Estimates, from a fitted model

For each compound: ML-estimated band gap [electron-volts]; ML-estimated volume per atom [Å³]; ML-estimated total thermal conductivity [W/(m K)]; ML-estimated bulk modulus [GPa]
Rh1.94Cr0.06O3 1.5 10.44 14.8 235
RbPrGeS4 3.2 26.9 1.00 25.0
BaAl2Si0.8Ge0.2S6 3.8 22.8 0.99 40.8
Fe(CN)2 4.0 15.11 6.1 49.5
Ga0.85In0.15Sb 0.57 29.4 8.2 55
Ag2Ga2S0.4Te0.6Se3 1.7 24.7 0.51 51
Cmcm CaHoAgSe3 2.2 24.2 1.07 53
Tb(AlTe2)3 1.3 31.5 0.91 29.5